Machine-learning estimates, not calculations

Within surrogate r2SCAN+rVV10, Tm (101̄1) [P6₃/mmc]/V₃B₄ (112) [Immm] is found to have a work of separation of 3.59 J m⁻².
MoB₂ (101̄1) [R3̄m]/Sn (110) [I4₁/amd] was studied in surrogate r2SCAN+rVV10, where its work of separation equals 2.67 J m⁻².
Within surrogate r2SCAN+rVV10, TiRu (110) [Pm3̄m]/ScNiSb (110) [F4̄3m] (remark: this method failed a lab check: work of separation) is found to have a work of separation of 3.8 J m⁻².
Within surrogate r2SCAN+rVV10, Fm-3m LiF(100) on R-3m MgAl2Se4(0001) is found to have a work of separation of 0.22 J m⁻².
Within surrogate r2SCAN+rVV10, SrAg₅ (0001) [P6/mmm]/CrCl₃ (0001) [R3̄] (remark: this method failed a lab check: work of separation) is found to have a work of separation of 0.39 J m⁻².
Within surrogate r2SCAN+rVV10, Bi₂OS₂ (001) [P4/nmm]/SnO (001) [P4/nmm] is found to have a work of separation of 0.45 J m⁻².
Within surrogate r2SCAN+rVV10, Al (111) [Fm3̄m]/RbLaS₂ (0001) [R3̄m] (remark: this method failed a lab check: work of separation) is found to have a work of separation of 0.23 J m⁻².
Cmcm Hf3AlN(001) on I41/amd YSi2(001) was studied in surrogate r2SCAN+rVV10, where its work of separation equals 3.03 J m⁻².
MgI₂ (0001) [P3̄m1]/Cs₂SnCl₆ (111) [Fm3̄m] was studied in surrogate r2SCAN+rVV10, where its work of separation equals 0.2 J m⁻².
Within surrogate r2SCAN+rVV10, Ti₅Si₃ (101̄0) [P6₃/mcm]/AuZn (110) [Pm3̄m] is found to have a work of separation of 3.48 J m⁻².
NiF₂ (101) [P4₂/mnm]/TiO₂ (101) [I4₁/amd] was studied in surrogate r2SCAN+rVV10, where its work of separation equals 0.76 J m⁻².
Fm-3m CdO(100) on P212121 Rb2S5(001) was studied in surrogate r2SCAN+rVV10, where its work of separation equals 0.44 J m⁻².
Within surrogate r2SCAN+rVV10, RuO₂ (100) [P4₂/mnm]/BaSiO₃ (001) [P2₁2₁2₁] (remark: this method failed a lab check: work of separation) is found to have a work of separation of 1 J m⁻².
Within surrogate r2SCAN+rVV10, Mo₃Si (100) [Pm3̄n]/TaP (001) [I4₁md] is found to have a work of separation of 5.62 J m⁻².
SrTl (100) [Pm3̄m]/BaAgSb (101̄0) [P6₃/mmc] was studied in surrogate r2SCAN+rVV10 (remark: this method failed a lab check: work of separation), where its work of separation equals 0.94 J m⁻².
Within surrogate r2SCAN+rVV10, Ru₇B₃ (0001) [P6₃mc]/BN (0001) [P6₃/mmc] (remark: this method failed a lab check: work of separation) is found to have a work of separation of 1.08 J m⁻².
the Al₃Sc (111)/MoSi₂ (110) (molybdenum disilicide type) interface was studied in surrogate r2SCAN+rVV10 (remark: this method has passed no lab check, and failed one on pairs that react), where its work of separation equals 2.79 J m⁻².
Within surrogate r2SCAN+rVV10, I4/mmm Pt2Si(101) on P6/mmm MgB2(10-10) is found to have a work of separation of 3.02 J m⁻².
P63/mmc WB2(0001) on Fm-3m ZrB12(110) was studied in surrogate r2SCAN+rVV10, where its work of separation equals 5.18 J m⁻².
Within surrogate r2SCAN+rVV10, Pm-3m KZnF3(110) on R-3m SrZrN2(10-14) is found to have a work of separation of 0.87 J m⁻².
Within surrogate r2SCAN+rVV10, the La (001)/W-terminated WC (0001) (tungsten carbide type) interface (remark: this method has passed no lab check, and failed one on pairs that react) is found to have a work of separation of 2.72 J m⁻².
Within surrogate r2SCAN+rVV10, MoO₃ (100) [Pnma]/Mg₂Si (110) [Fm3̄m] is found to have a work of separation of 2.11 J m⁻².
Within surrogate r2SCAN+rVV10, ZnF₂ (100) [P4₂/mnm]/PbBr₂ (100) [Pnma] is found to have a work of separation of 0.41 J m⁻².
Pbcn Mo2C(010) on R-3 Ba2BiSbO6(10-14) was studied in surrogate r2SCAN+rVV10 (remark: this method failed a lab check: work of separation), where its work of separation equals 2.54 J m⁻².